Estimates from a network trained on simulations.

When a (001) slab of Sr2GaO3Cl (P4/nmm, No. 129) is calculated with ML-DFT-r2SCAN, the γ_surf is 0.09 J m-2.
When the (100) surface of Nb6WSb (F4132) is calculated with ML-DFT-r2SCAN, the γ_surf is 2.42 J m-2.
We ran ML-DFT-r2SCAN on a (110) slab of Ga2AlSi3 (P4mm, No. 99) and found that its γ_surf is 0.79 J m-2.
When a (121) slab of V5Fe10Ga4Si (I4/m, No. 87) is calculated with ML-DFT-r2SCAN, the γ_surf is 2.36 J m-2.
We ran ML-DFT-r2SCAN on a (101) slab of La3Cu (Pnma, No. 62) and found that its γ_surf is 0.84 J m-2.
When a (110) slab of Fr2SrTa2O7 (I4/mmm, No. 139) is calculated with ML-DFT-r2SCAN, the γ_surf is 0.79 J m-2.
When a (10-11) slab of AcI2S4 (R-3m, No. 166) is calculated with ML-r2SCAN+rVV10, the γ_surf is 0.21 J m-2.
When a (0001) slab of Y3Al2Zn3SbRh6 (R-3m, No. 166) is calculated with ML-r2SCAN+rVV10, the γ_surf is 1.51 J m-2.
We ran ML-r2SCAN+rVV10 on the (100) surface of SmAgTe2 (Pnma) and found that its γ_surf is 0.53 J m-2.
When a (130) slab of AgLuMo2O8 (C2/m, No. 12) is calculated with ML-DFT-r2SCAN, the γ_surf is 0.54 J m-2.
We ran ML-DFT-r2SCAN on a (100) slab of Zr3PdPt2Fe2Au (Amm2, No. 38) and found that its γ_surf is 1.84 J m-2.
We ran ML-DFT-r2SCAN on a (112) slab of Fe5Ni6Ge (Immm, No. 71) and found that its γ_surf is 2.13 J m-2.